A fitted model's guesses (not first-principles results):

ML-DFT (r2SCAN) run on HoFeSi in P4/nmm, (001) surface finished: work function Φ = 2.60 eV